interface between Ni(001) and Al-terminated AlB2(10−14) by ML-r2SCAN+rVV10 (remark: this method failed a lab check) → work of separation W_sep 3.9 J m-2
interface between CuAu(101) and Li2CO3(001) by ML-r2SCAN+rVV10 (remark: this method failed a lab check) → work of separation W_sep 0.4 J m-2
interface between Ta(110) and Si-terminated La2SiO5(010) by ML-r2SCAN+rVV10 (remark: this method failed a lab check) → work of separation W_sep 1.4 J m-2
Mg(0001) on VSi-ended V3Si(001) (A15 structure) by ML-r2SCAN+rVV10 (remark: this method failed a lab check) → work of separation W_sep 2.3 J m-2
interface between Sb(0001) and ZnGa2O4(001) by ML-r2SCAN+rVV10 (remark: this method failed a lab check) → work of separation W_sep 0.5 J m-2
interface between Os(0001) and B-terminated MgB2(10−14) by ML-r2SCAN+rVV10 (remark: this method failed a lab check) → work of separation W_sep 3.6 J m-2
interface between Cr(110) and VC(110) by ML-r2SCAN+rVV10 (remark: this method failed a lab check) → work of separation W_sep 5.0 J m-2
interface between Hf(0001) and Pt2Si(112) by ML-r2SCAN+rVV10 (remark: this method failed a lab check) → work of separation W_sep 4.3 J m-2
TiAl(101) on ThO2(110) (fluorite structure) by ML-r2SCAN+rVV10 (remark: this method failed a lab check) → work of separation W_sep 1.4 J m-2
interface between Os(0001) and NaCl(001) by ML-r2SCAN+rVV10 (remark: this method failed a lab check) → work of separation W_sep 0.4 J m-2
interface between CuPd(110) and ZnF2(100) by ML-r2SCAN+rVV10 (remark: this method failed a lab check) → work of separation W_sep 0.6 J m-2
K(110) on HfO2(110) (polar orthorhombic hafnia structure) by ML-r2SCAN+rVV10 (remark: this method failed a lab check) → work of separation W_sep 0.8 J m-2
TiN(001) on ScB2(10−11) (aluminium diboride structure) by ML-r2SCAN+rVV10 (remark: this method failed a lab check) → work of separation W_sep 1.8 J m-2
Pd(001) on N-ended Ta2N(−12−11) (ε-Fe2N structure) by ML-r2SCAN+rVV10 (remark: this method failed a lab check) → work of separation W_sep 4.0 J m-2
interface between Os(0001) and SrO-terminated SrTiO3(001) by ML-r2SCAN+rVV10 (remark: this method failed a lab check) → work of separation W_sep 0.8 J m-2
interface between Na(110) and CdF2(111) by ML-r2SCAN+rVV10 (remark: this method failed a lab check) → work of separation W_sep 1.1 J m-2
interface between Na(110) and YVO4(110) by ML-r2SCAN+rVV10 (remark: this method failed a lab check) → work of separation W_sep 0.8 J m-2
interface between Li(110) and La2SiO5(100) by ML-r2SCAN+rVV10 (remark: this method failed a lab check) → work of separation W_sep 1.1 J m-2
interface between Rh(001) and ZrN(001) by ML-r2SCAN+rVV10 (remark: this method failed a lab check) → work of separation W_sep 4.0 J m-2
Mo(110) on Ta3N5(110) (pseudobrookite structure) by ML-r2SCAN+rVV10 (remark: this method failed a lab check) → work of separation W_sep 2.7 J m-2
interface between Cr(110) and BaO-terminated BaZrO3(001) by ML-r2SCAN+rVV10 (remark: this method failed a lab check) → work of separation W_sep 1.0 J m-2
Pd(001) on Si3N4(10−10) (β-silicon nitride structure) by ML-r2SCAN+rVV10 (remark: this method failed a lab check) → work of separation W_sep 2.6 J m-2
interface between K(110) and Ta2O5(100) by ML-r2SCAN+rVV10 (remark: this method failed a lab check) → work of separation W_sep 0.8 J m-2
interface between Pd(111) and TiO2-terminated BaTiO3(001) by ML-r2SCAN+rVV10 (remark: this method failed a lab check) → work of separation W_sep 1.5 J m-2
Ru(0001) on CoSi(110) (FeSi structure) by ML-r2SCAN+rVV10 (remark: this method failed a lab check) → work of separation W_sep 4.3 J m-2
Na(110) on MoO2(010) (tugarinovite structure) by ML-r2SCAN+rVV10 (remark: this method failed a lab check) → work of separation W_sep 1.5 J m-2
interface between Pb(111) and HfSi(210) by ML-r2SCAN+rVV10 (remark: this method failed a lab check) → work of separation W_sep 1.3 J m-2
Rh(001) on Ti-ended Ti3AlC2(0001) (312 MAX structure) by ML-r2SCAN+rVV10 (remark: this method failed a lab check) → work of separation W_sep 6.3 J m-2
interface between Ti(0001) and Na2O(111) by ML-r2SCAN+rVV10 (remark: this method failed a lab check) → work of separation W_sep 0.7 J m-2
interface between CuAu(101) and Si-terminated Mo5Si3(110) by ML-r2SCAN+rVV10 (remark: this method failed a lab check) → work of separation W_sep 2.6 J m-2
Ta(110) on WSi2(110) (molybdenum disilicide structure) by ML-r2SCAN+rVV10 (remark: this method failed a lab check) → work of separation W_sep 5.0 J m-2
interface between Al3Sc(111) and PtSi(011) by ML-r2SCAN+rVV10 (remark: this method failed a lab check) → work of separation W_sep 2.4 J m-2